crystal, space group, method, result
Ba3Fe2MoO9, "P63mc, no. 186", ML-r²SCAN+U, vibrational free energy F_vib at T = 298 K 22 meV per atom
Y5Ga4Pt3Au4, "Fm-3m, no. 225", ML-r²SCAN, volume per atom 20.1 Å³ per atom
NdOCl, "P4/nmm, no. 129", ML-HSE06, sub-gap reflectivity R 0.108
NaZnSb(10-12) surface, "P63/mmc, no. 194", ML-r²SCAN+rVV10, estimated E_g(surface) 0.61 eV
Bi3NbO7, "P-1, no. 2", ML-DD-r²SCANH with spin-orbit coupling, "DD-r²SCANH direct–fundamental gap difference E_g,dir − E_g 0.103 eV"
Hg8Cd7VTe8S8, P1, ML-r²SCAN+rVV10, saturation magnetic polarisation J_s 0.025 T
Na5AsS5, C2/m, ML-r²SCAN, elastic tensor component C33 56 GPa
Cd33Br64, "R-3, no. 148", ML-r²SCAN shifted to the HSE06 gap with spin–orbit coupling, RI at 589 nm (polarization ⊥ c) 2.15